Machine-learning estimates, not calculations

When Pm-3m LuMg(100) on Pm-3n Nb3Au(111) is calculated with ML-estimated r2SCAN+rVV10, the ideal work of separation is 3.3 J/m^2.
We ran ML-estimated r2SCAN+rVV10 on Fm-3m TiC(100) on Pm-3m TiRu(111) and found that its ideal work of separation is 3.49 J/m^2.
When Na3OCl(110) on top of AgGaSe2(101) is calculated with ML-estimated r2SCAN+rVV10, the ideal work of separation is 0.7 J/m^2.
We ran ML-estimated r2SCAN+rVV10 on Im-3m Li(110) on Pm-3m CsPbF3(100) (remark: this method failed a lab check: work of separation) and found that its ideal work of separation is 0.92 J/m^2.
We ran ML-estimated r2SCAN+rVV10 on Mg3P2(110) on top of BAs(110) and found that its ideal work of separation is 1.09 J/m^2.
When Ru2B3(10-11) on top of TiB2(0001) is calculated with ML-estimated r2SCAN+rVV10, the ideal work of separation is 6.04 J/m^2.
We ran ML-estimated r2SCAN+rVV10 on Tm(0001) on top of RbNdSe2(10-14) (remark: this method failed a lab check: work of separation) and found that its ideal work of separation is 1.29 J/m^2.
When NbAu2(10-11) on top of Nb3Au(100) is calculated with ML-estimated r2SCAN+rVV10, the ideal work of separation is 3.66 J/m^2.
We ran ML-estimated r2SCAN+rVV10 on La(111) in contact with Ta-ended TaB2(0001) (remark: this method has passed no lab check, and failed one on pairs that react) and found that its ideal work of separation is 3.13 J/m^2.
When I4/mmm MoSi2(001) on Pm-3m NbRh3(100) is calculated with ML-estimated r2SCAN+rVV10, the ideal work of separation is 5 J/m^2.
We ran ML-estimated r2SCAN+rVV10 on Pnma Ca2GeO4(100) on P-421m BaS3(101) and found that its ideal work of separation is 0.66 J/m^2.
When ThO2(110) on top of CsHgF3(110) is calculated with ML-estimated r2SCAN+rVV10, the ideal work of separation is 1.06 J/m^2.
When TiRe(100) on top of SrTe(100) is calculated with ML-estimated r2SCAN+rVV10 (remark: this method failed a lab check: work of separation), the ideal work of separation is 1.4 J/m^2.
We ran ML-estimated r2SCAN+rVV10 on BaS(100) on top of PbSe(110) and found that its ideal work of separation is 0.47 J/m^2.
When P-3m1 Ta2C(0001) on Fm-3m ZrB12(111) is calculated with ML-estimated r2SCAN+rVV10, the ideal work of separation is 8.02 J/m^2.
We ran ML-estimated r2SCAN+rVV10 on Zr3Al3C5(0001) on top of WSe2(0001) (remark: this method failed a lab check: work of separation) and found that its ideal work of separation is 1.34 J/m^2.
When Ni3B(010) on top of Li3P(10-10) is calculated with ML-estimated r2SCAN+rVV10 (remark: this method failed a lab check: work of separation), the ideal work of separation is 2.08 J/m^2.
When Er(10-10) on top of tetragonal BaTiO3(100) is calculated with ML-estimated r2SCAN+rVV10 (remark: this method failed a lab check: work of separation), the ideal work of separation is 3.07 J/m^2.
When PtGe2(010) on top of InP(110) is calculated with ML-estimated r2SCAN+rVV10 (remark: this method failed a lab check: work of separation), the ideal work of separation is 1.14 J/m^2.
We ran ML-estimated r2SCAN+rVV10 on LaCd(111) on top of Ge(100) (remark: this method failed a lab check: work of separation) and found that its ideal work of separation is 2.68 J/m^2.
We ran ML-estimated r2SCAN+rVV10 on ScAl3(110) on top of Ho(10-10) and found that its ideal work of separation is 2.72 J/m^2.
When R-3m CdCN2(11-20) on Pnma CaZrO3(001) is calculated with ML-estimated r2SCAN+rVV10, the ideal work of separation is 1.26 J/m^2.
We ran ML-estimated r2SCAN+rVV10 on TaB(001) on top of CaSe(100) (remark: this method failed a lab check: work of separation) and found that its ideal work of separation is 1.63 J/m^2.
We ran ML-estimated r2SCAN+rVV10 on SmRh(110) on top of YbHg(110) and found that its ideal work of separation is 2.35 J/m^2.